{"formula": "interface of GaAs₁₋ₓSbₓ (x = 0.8125) with InₓAl₁₋ₓAs (x = 0.4375) on InAs(001)", "xc": "ML-HSE06 + spin-orbit coupling", "remark": "this method failed a lab check", "VBO (GaAs₀.₁₈₇₅Sb₀.₈₁₂₅ relative to In₀.₄₃₇₅Al₀.₅₆₂₅As) [eV]": 0.7}